Formula	Space group	Theory	Hole DOS effective mass [mₑ]
CaAgCu2F8	I-4	ML-r²SCAN	14.5
CuSrSbS3	P21/m	ML-r2SCAN+rVV10	6.1
Bi5RbS8	C2/m	ML-r²SCAN	2.22
Ru2NiRa3O9	P-3m1	ML-r2SCAN+U	10.0
AgTlNaAsCl6	Pbam	ML-r2SCAN+rVV10	2.23
NpAg2Au2S4	C2/m	ML-r2SCAN+rVV10	1.92
SnMnF4	P-1	ML-r2SCAN+U	6.1
Bi2IO6	Pnnm	ML-r²SCAN	5.1
VCdO3	Ama2	ML-r2SCAN+U	4.7
RaMo2O4(AsO4)2	P21/c	ML-r²SCAN	9.4
MoNiK2S4	Fddd	ML-r2SCAN+rVV10	4.3
Cs8Po3TeH8	P63/mcm	ML-r2SCAN+rVV10	6.1
BaHf4N6	C2/m	ML-r²SCAN	2.34
KLiMoCl6	Cc	ML-r2SCAN+U	6.3
TiCs3OF5	I4mm	ML-r²SCAN	19.6
Ni3S4O10Cl2	C2/m	ML-r2SCAN+U	5.3
GaCaF5	P213	ML-r²SCAN	26.6
NbUAgO6	P312	ML-r²SCAN	7.1
Hf3Lu3PrO12	P-6	ML-r²SCAN	6.2
AlCsO2	Fd-3m	ML-r²SCAN	9.9
Tc5H6N10O	P-1	ML-r2SCAN+rVV10	4.5
ZrVO2	Pc	ML-r2SCAN+U	4.1
TmPrTe3	P2	ML-r²SCAN	0.46
dolomite-type BaSnB2O6	-	ML-r²SCAN	9.7